Surrogate-model predictions for real and hypothetical materials (not first-principles results):

LiSb(VO4)2 (space group C2/m); ML-r2SCAN meta-GGA; shear modulus: 35 GPa